{"compound": "InBiTe3", "space_group": "R3m", "system": "(0001) surface", "method": "ML-RPBE", "RPBE ΔE_ads(*C) [eV]": 4.80}
{"compound": "MgCdZnP2", "space_group": "P3m1", "system": "(01-11) slab", "method": "an ML model of the study of adsorption in HSE06 (starting from r2SCAN's structures)", "E_ads of OH (HSE06) [eV]": 0.10}
{"compound": "ZrFeSe3", "space_group": "Pnma", "system": "(100) surface", "method": "an ML model of the study of adsorption in HSE06 (starting from r2SCAN+rVV10's structures)", "E_ads of CO (HSE06) [eV]": -0.49}
{"compound": "Pt2Ir2Cu", "space_group": "R-3m", "system": "(0001) slab", "method": "an ML model of the study of adsorption in HSE06+D4 (starting from r2SCAN+rVV10's structures)", "ΔE_ads(CO) at the HSE06-D4 level [eV]": -1.45}
{"compound": "MnFe4GeB2", "space_group": "I4/mcm", "system": "(001) surface", "method": "ML-RPBE", "RPBE ΔE_ads(*H) [eV]": -0.28}
{"compound": "NbRh3Fe2", "space_group": "P-3m1", "system": "(11-20) slab", "method": "ML-DFT-r2SCAN", "OH adsorption energy (r2SCAN) [eV]": -1.47}
{"compound": "Hf2BC2", "space_group": "I4/mmm", "system": "(100) slab", "method": "an ML model of the study of adsorption in HSE06+D4 (starting from r2SCAN's structures)", "ΔE_ads(CO) at the HSE06-D4 level [eV]": -1.83}
{"compound": "Er2RhAl4Sn2", "space_group": "I4/mmm", "system": "(001) slab", "method": "ML-RPBE", "RPBE ΔE_ads(*H) [eV]": 0.35}